At the ML-r²SCAN level, Sn2Cl3 [C2/m, no. 12] shows an estimated rate of change of the minimum vertical gap with the natural logarithm of volume of 1.72 eV. According to ML-r2SCAN+rVV10, Cd2Mg7Ba6Sb15As3 [Cmc2_1, no. 36] has an estimated rate of change of the minimum vertical gap with the natural logarithm of volume of 0.40 eV. According to ML-r²SCAN, MgSc3SiO9B [Pnma, no. 62] has an estimated rate of change of the minimum vertical gap with the natural logarithm of volume of -2.16 eV. At the ML-r²SCAN level, Ag3ScSe3 [R-3, no. 148] shows an estimated rate of change of the minimum vertical gap with the natural logarithm of volume of -1.24 eV. At the ML-r²SCAN level, CuPO3Cl [P-1] shows an estimated rate of change of the minimum vertical gap with the natural logarithm of volume of 0.02 eV. At the ML-r²SCAN level, HfSi2O6 [C2/c] shows an estimated rate of change of the minimum vertical gap with the natural logarithm of volume of -3.15 eV. At the ML-r2SCAN+U level, Rb2AlF9 [C2, no. 5] shows an estimated rate of change of the minimum vertical gap with the natural logarithm of volume of 0.30 eV. According to ML-r2SCAN+U, MoTaBa2O6 [Fm-3m, no. 225] has an estimated rate of change of the minimum vertical gap with the natural logarithm of volume of 4.25 eV. According to ML-r2SCAN+U, Pm2CaO4 [P4_2/m, no. 84] (remark: 4f levels left out) has an estimated rate of change of the minimum vertical gap with the natural logarithm of volume of -0.26 eV. At the ML-r2SCAN+rVV10 level, MgDyCsSe3 [Cmcm, no. 63] (remark: 4f levels left out) shows an estimated rate of change of the minimum vertical gap with the natural logarithm of volume of 1.04 eV. At the ML-r²SCAN level, Gd2ZnSnO6 [P21/c] shows an estimated rate of change of the minimum vertical gap with the natural logarithm of volume of -6.14 eV. At the ML-r²SCAN level, Cs5Te2MoCl7F14 [P-1, no. 2] shows an estimated rate of change of the minimum vertical gap with the natural logarithm of volume of 0.41 eV. According to ML-r²SCAN, Al6Ca4O12Se [I-43m, no. 217] has an estimated rate of change of the minimum vertical gap with the natural logarithm of volume of -5.56 eV. According to ML-r2SCAN+rVV10, B8H18N2S [P-1, no. 2] has an estimated rate of change of the minimum vertical gap with the natural logarithm of volume of 0.78 eV. According to ML-r²SCAN, BaRbF3 [Pm-3m, no. 221] has an estimated rate of change of the minimum vertical gap with the natural logarithm of volume of -2.16 eV. According to ML-r²SCAN, AuVNa2F12 [R-3m, no. 166] has an estimated rate of change of the minimum vertical gap with the natural logarithm of volume of 0.28 eV. At the ML-r²SCAN level, calcium tellurite (CaTeO3) [P2_1/c, no. 14] shows an estimated rate of change of the minimum vertical gap with the natural logarithm of volume of 2.17 eV. At the ML-r²SCAN level, MgScRhO4 [Imma] shows an estimated rate of change of the minimum vertical gap with the natural logarithm of volume of -1.27 eV. At the ML-r²SCAN level, NaCl-type thulium nitride (remark: 4f levels left out) shows an estimated rate of change of the minimum vertical gap with the natural logarithm of volume of 2.33 eV. At the ML-r²SCAN level, Mn2ZrS4 [P4122] shows an estimated rate of change of the minimum vertical gap with the natural logarithm of volume of 3.69 eV. According to ML-r²SCAN, Ru3Ir3Ra8O20 [Cmce, no. 64] has an estimated rate of change of the minimum vertical gap with the natural logarithm of volume of 0.33 eV. According to ML-r2SCAN+rVV10, CrBi3Se6 [P2_1/m, no. 11] has an estimated rate of change of the minimum vertical gap with the natural logarithm of volume of -0.83 eV. According to ML-r²SCAN, SnCa2GeN4 [Pmn2_1, no. 31] has an estimated rate of change of the minimum vertical gap with the natural logarithm of volume of -3.99 eV. According to ML-r2SCAN+rVV10, Sc2TeI4 [Im-3m, no. 229] has an estimated rate of change of the minimum vertical gap with the natural logarithm of volume of 1.34 eV. According to ML-r2SCAN+U, MgSi2O4 [Cmcm, no. 63] has an estimated rate of change of the minimum vertical gap with the natural logarithm of volume of -1.30 eV. According to ML-r2SCAN+rVV10, radium iodide (RaI2) [Pnma, no. 62] has an estimated rate of change of the minimum vertical gap with the natural logarithm of volume of 2.52 eV. At the ML-r²SCAN level, lithium hydrazinium fluoroberyllate (LiBeN2H5F4) [Pna2_1, no. 33] shows an estimated rate of change of the minimum vertical gap with the natural logarithm of volume of -2.37 eV. According to ML-r2SCAN+U, Ga24Cr3CaSe3S3 [P-42_1m, no. 113] has an estimated rate of change of the minimum vertical gap with the natural logarithm of volume of -0.07 eV. According to ML-r²SCAN, Mg5TiSe6 [C2/m] has an estimated rate of change of the minimum vertical gap with the natural logarithm of volume of 0.59 eV. At the ML-r²SCAN level, GdB2O5H [Cmcm, no. 63] shows an estimated rate of change of the minimum vertical gap with the natural logarithm of volume of -5.79 eV. According to ML-r²SCAN, Ho4B6O15 [C2/c] (remark: 4f levels left out) has an estimated rate of change of the minimum vertical gap with the natural logarithm of volume of -2.24 eV. According to ML-r2SCAN+U, Ba2TaWO6 [Fm-3m] has an estimated rate of change of the minimum vertical gap with the natural logarithm of volume of 4.44 eV.